FeAlB(111) surface (space group Pmma) by ML-r²SCAN → surface energy γ 2.00 J/m^2
1L MoS₂ contacted by Pd (110) by ML-r2SCAN+rVV10 with HSE06 band edges (remark: this method failed a lab check) → electron injection barrier 0.91 eV
Ca2Ge4InAs3 (space group P-4m2) by ML-r²SCAN → estimated bandgap energy 0.00 eV
1L PdS₂ contacted by AuAl₂ (111) by ML-r2SCAN+rVV10 with HSE06 band edges (remark: this method failed a lab check) → electron injection barrier 0.65 eV